Surrogate-model predictions

## film of Ge(100) on TiO₂(100) [P4₂/mnm]
ML-predicted r²SCAN+rVV10 results
work of separation: 0.81 J/m²

## film of hexagonal Co(0001) on YNi₂(100)
ML-predicted r²SCAN+rVV10 results
work of separation: 3.47 J/m²

## film of TmMg(110) on NbRu(111)
ML-predicted r²SCAN+rVV10 results
work of separation: 3.97 J/m²

## Fm-3m YB12(100) on P63mc GaN(11-20)
ML-predicted r²SCAN+rVV10 results
remark: this method failed a lab check: work of separation
work of separation: 3.34 J/m²